Machine-learning estimates, not calculations

{"compound": "Al(111)/Ni3Si(111) interface", "method": "ML-estimated r²SCAN+rVV10", "interface separation energy [J/m²]": 3.46}
{"compound": "YRh2(111)/LaRh2(111) interface", "method": "ML-estimated r²SCAN+rVV10", "interface separation energy [J/m²]": 4.11}
{"compound": "YNi2(110)/CdP2(100) interface", "method": "ML-estimated r²SCAN+rVV10", "remark": "this method failed a lab check: work of separation", "interface separation energy [J/m²]": 2.08}
{"compound": "tetragonal BaTiO3(110)/Bi2In4S9(100) interface", "method": "ML-estimated r²SCAN+rVV10", "interface separation energy [J/m²]": 0.79}
{"compound": "ZrSiSe(001)/SrCl2(111) interface", "method": "ML-estimated r²SCAN+rVV10", "remark": "this method failed a lab check: work of separation", "interface separation energy [J/m²]": 0.2}
{"compound": "RuAl2(111)/In2Ge2O7(010) interface", "method": "ML-estimated r²SCAN+rVV10", "interface separation energy [J/m²]": 2.85}
{"compound": "BaAu2O4(112)/ZrSe3(001) interface", "method": "ML-estimated r²SCAN+rVV10", "interface separation energy [J/m²]": 1.17}
{"compound": "Im-3m Cs(100) on Fm-3m HfC(100)", "method": "ML-estimated r²SCAN+rVV10", "interface separation energy [J/m²]": 0.53}
{"compound": "TiIr3(110)/hexagonal Co(0001) interface", "method": "ML-estimated r²SCAN+rVV10", "interface separation energy [J/m²]": 4.35}
{"compound": "R32 Ni3Se2(10-11) on F-43m InSb(100)", "method": "ML-estimated r²SCAN+rVV10", "remark": "this method failed a lab check: work of separation", "interface separation energy [J/m²]": 0.66}
{"compound": "P63/mmc Ti(0001) on Fm-3m ScB12(110)", "method": "ML-estimated r²SCAN+rVV10", "interface separation energy [J/m²]": 5.97}
{"compound": "TmAu(100)/AlB2-type YSi2(10-10) interface", "method": "ML-estimated r²SCAN+rVV10", "interface separation energy [J/m²]": 2.64}
{"compound": "C2/m Ta2Te3(20-1) on Fm-3m Rb2PtCl6(100)", "method": "ML-estimated r²SCAN+rVV10", "remark": "this method failed a lab check: work of separation", "interface separation energy [J/m²]": 0.18}
{"compound": "Ta(110)/ScAl3(100) interface", "method": "ML-estimated r²SCAN+rVV10", "interface separation energy [J/m²]": 3.89}
{"compound": "NiTe2(0001)/Na(111) interface", "method": "ML-estimated r²SCAN+rVV10", "interface separation energy [J/m²]": 1.05}
{"compound": "NiSb(10-11)/Ag2F(01-11) interface", "method": "ML-estimated r²SCAN+rVV10", "interface separation energy [J/m²]": 1.62}